Note: every value here is a machine-learned estimate of the named method's result; none was calculated or measured. Some random noise has been added.

Property: segregation energy (energy change on moving the dopant from inside the semiconductor to its most stable interface site); system: B on the Ge sublattice at the plane of contact between Tl and Ge(110) (remark: an idealized interface); ML-estimated r²SCAN value: about 0.1 eV.
The ML-estimated r²SCAN film-substrate work of separation (including relaxation, with the impurity remaining on the surface where it is more stable) for Pb(001) in contact with TaSi₂(112̄1) across an interface containing 9.6 atoms/nm² of Mg (remark: not checked against measurements) is 1.0 J/m^2.
The association energy (isolated defects minus complex) for neutral defects obtained with ML-estimated HSE for the calcium–zinc complex (Ca_{Si}–Zn_{i}) in zinc-blende Si0.5Ge0.5 (ordered alloy) is about 2.6 eV.
The ML-estimated HSE value of the binding energy (cost of moving the two defects far apart, all species neutral) for monolayer WSe₂ containing substitutional Ru on the W site and an added Nb atom on top of the layer as nearest neighbours is about 2.9 eV.
The predicted pairing energy (neutral pair from neutral constituents, energy released on pairing) for interstitial Ag next to interstitial Nb in cubic BAs (F-43m), using ML-estimated HSE, is 1.4 eV.
Within ML-estimated HSE, the binding energy (neutral defects, > 0 is attractive) for a defect pair of a Si dopant on a Ce site and the Ni interstitial in ceria (CeO₂) comes to 2.42 eV.
